ML-r2SCAN+rVV10 with HSE06 band edges gives Si_In in Ga2InSb3 (space group I-4m2) (defect formation energy minimized over growth conditions) (remark: further charges may be stable) a formation energy with the Fermi level at midgap of 0.58 eV.

ML-r2SCAN with HSE06 band edges predicts that B_i in Na3Sr3GaBP5 (space group I-42d) (defect formation energy minimized over growth conditions) (remark: further charges may be stable) has a formation energy with the Fermi level at midgap of 2.89 eV.

ML-r2SCAN+rVV10 with HSE06 band edges gives Zr on Mo's site in MoSe2 (space group P63/mmc) (in the growth that favours it most) (remark: further charges may be stable) a formation energy with the Fermi level at midgap of 1.35 eV.

an ML model of the study of a defect (r2SCAN+rVV10, against HSE06's band edges) gives H_i in Sr8Sb4OF2 (space group I4/mmm) (remark: further charges may be stable) a ΔH_f of the defect at E_F = E_VBM + E_g/2 in its most favorable growth limit of 0.94 eV.

ML-r2SCAN with HSE06 band edges gives K on Zn's site in CaZnO2 (space group R-3m) (in the growth that favours it most) (remark: further charges may be stable) a formation energy with the Fermi level at midgap of 1.17 eV.

ML-r2SCAN+rVV10 with HSE06 band edges gives K on Ba's site in BaCu2GeSe4 (space group P3121) (in the growth that favours it most) (remark: further charges may be stable) a formation energy with the Fermi level at midgap of -0.05 eV.

ML-r2SCAN with HSE06 band edges gives S vacancy in Ga4SiSnS2 (space group I-42d) (in the growth that favours it most) (remark: further charges may be stable) a formation energy with the Fermi level at midgap of 1.73 eV.

an ML model of the study of a defect (r2SCAN, against HSE06's band edges) predicts that Ag_i in Al2Si3N6 (space group Cm) (remark: further charges may be stable) has a ΔH_f of the defect at E_F = E_VBM + E_g/2 in its most favorable growth limit of 4.61 eV.

ML-r2SCAN+rVV10 with HSE06 band edges gives Li_Sr in Sr2SiS4 (space group P2_1/m) (defect formation energy minimized over growth conditions) (remark: further charges may be stable) a formation energy with the Fermi level at midgap of -0.21 eV.

ML-r2SCAN+rVV10 with HSE06 band edges predicts that F on S's site in TaS3 (space group P-1) (in the growth that favours it most) (remark: further charges may be stable) has a formation energy with the Fermi level at midgap of 1.04 eV.

an ML model of the study of a defect (r2SCAN, against HSE06's band edges, with one trapped carrier's self-interaction removed) predicts that Ag on Mg's site in Mg2SeS (space group Pmmn) (remark: further charges may be stable) has a ΔH_f of the defect at E_F = E_VBM + E_g/2 in its most favorable growth limit of 0.19 eV.

ML-r2SCAN with HSE06 band edges gives N_i in BaBeN2 (space group Cmce) (defect formation energy minimized over growth conditions) (remark: further charges may be stable) a formation energy with the Fermi level at midgap of 2.25 eV.

ML-r2SCAN+rVV10 with HSE06 band edges predicts that O_i in Sn5O2(PO4)2 (space group P-1) (defect formation energy minimized over growth conditions) (remark: further charges may be stable) has a formation energy with the Fermi level at midgap of 1.13 eV.

ML-r2SCAN with HSE06 band edges gives V_Sc in Sc4SiO8 (space group Pnma) (defect formation energy minimized over growth conditions) (remark: further charges may be stable) a formation energy with the Fermi level at midgap of 1.13 eV.

ML-r2SCAN with HSE06 band edges predicts that La on Ru's site in Ru3Al2Si3 (space group P-1) (in the growth that favours it most) (remark: further charges may be stable) has a formation energy with the Fermi level at midgap of 5.36 eV.

ML-r2SCAN with HSE06 band edges gives C_O in ordered Mg0.75Zn0.25O (space group Cm) (defect formation energy minimized over growth conditions) (remark: further charges may be stable) a formation energy with the Fermi level at midgap of 5.03 eV.